Estimated by a model fitted to DFT

Q: What does estimated r2SCAN+rVV10 give for the Rh2S3(100) [Pbcn]/Ar(111) [Fm-3m] interface?
A: The work of separation is 0.2 J/m².

Task: estimate the estimated r2SCAN+rVV10 result for P4/mmm CuAu(001) on Fd-3m LaRh2(100).
Answer: work of separation 3.3 J/m²

Task: estimate the estimated r2SCAN+rVV10 result for the Cr2O3(01-12) [R-3c]/Li2PdO2(011) [Immm] interface.
Answer: work of separation 1.2 J/m²

Q: What does estimated r2SCAN+rVV10 give for the NbIr3(111) [Pm-3m]/LaMg2(111) [Fd-3m] interface?
A: The work of separation is 3.3 J/m².

Task: estimate the estimated r2SCAN+rVV10 result for Fm-3m ThSe(100) on Pnnm NiSb2(101).
Answer: work of separation 1.5 J/m²

Task: estimate the estimated r2SCAN+rVV10 result for the CsGeI3(11-20) [R3m]/As2O5(100) [P2_12_12_1] interface.
Answer: work of separation 0.7 J/m²

Task: estimate the estimated r2SCAN+rVV10 result for P42/m PdS(001) on Fd-3m Ge(100).
Answer: work of separation 1.5 J/m²

Q: What does estimated r2SCAN+rVV10 give for I4/mmm BaO2(001) on C2/m AlNbO4(20-1)?
A: The work of separation is 0.4 J/m².

Task: estimate the estimated r2SCAN+rVV10 result for YAlO3(010) (orthorhombic perovskite type) with a CuZn(110) overlayer (remark: this method failed a lab check: a work of adhesion's change between two substrates).
Answer: work of separation 1.8 J/m²

Q: What does estimated r2SCAN+rVV10 give for Fd-3m La2Hf2O7(110) on P42/mnm MgF2(100)?
A: The work of separation is 0.7 J/m².

Q: What does estimated r2SCAN+rVV10 give for Fd-3m Si(110) on I41/a BaAu2O4(112)?
A: The work of separation is 4.3 J/m².

Task: estimate the estimated r2SCAN+rVV10 result for B-terminated YB2(0001) (aluminium diboride type) with a Pb(111) overlayer (remark: this method has passed no lab check, and failed one on pairs that react).
Answer: work of separation 2.3 J/m²

Task: estimate the estimated r2SCAN+rVV10 result for the Cu(110) [Fm-3m]/TiO2(101) [I4_1/amd] interface (remark: this method failed a lab check: work of separation).
Answer: work of separation 1 J/m²

Q: What does estimated r2SCAN+rVV10 give for Im-3m Ta(110) on Fm-3m Ag(111)?
A: The work of separation is 3.1 J/m².

Q: What does estimated r2SCAN+rVV10 give for PdSi(011) (MnP type) with a Be(0001) overlayer (remark: this method has passed no lab check, and failed one on pairs that react)?
A: The work of separation is 2.2 J/m².

Task: estimate the estimated r2SCAN+rVV10 result for the Cu(100) [Fm-3m]/ScPd3(100) [Pm-3m] interface.
Answer: work of separation 3.3 J/m²

Task: estimate the estimated r2SCAN+rVV10 result for I4/mmm NbPd3(112) on Pna21 BeSiN2(100) (remark: this method failed a lab check: work of separation).
Answer: work of separation 3.3 J/m²

Task: estimate the estimated r2SCAN+rVV10 result for the Ta3B2(100) [P4/mbm]/SrZnF4(101) [I4_1/a] interface (remark: this method failed a lab check: work of separation).
Answer: work of separation 2.2 J/m²

Q: What does estimated r2SCAN+rVV10 give for Pm-3m YMg(100) on Pm-3m MgAg(110)?
A: The work of separation is 1.9 J/m².

Task: estimate the estimated r2SCAN+rVV10 result for the PdAs2(100) [Pa-3]/NbO(100) [Pm-3m] interface.
Answer: work of separation 3.1 J/m²

Q: What does estimated r2SCAN+rVV10 give for the Cr3C2(001) [Pnma]/Co2Si(001) [Pnma] interface?
A: The work of separation is 4.6 J/m².

Q: What does estimated r2SCAN+rVV10 give for the LaPb3(100) [Pm-3m]/Co2MnGa(111) [Fm-3m] interface?
A: The work of separation is 2.7 J/m².

Task: estimate the estimated r2SCAN+rVV10 result for Sr-terminated SrZrO3(010) (orthorhombic perovskite type) with a Rh(001) overlayer (remark: this method failed a lab check: a work of adhesion's change between two substrates).
Answer: work of separation 1.3 J/m²

Task: estimate the estimated r2SCAN+rVV10 result for the SiC(110) [F-43m]/ZnSnAs2(110) [I-42d] interface.
Answer: work of separation 2.1 J/m²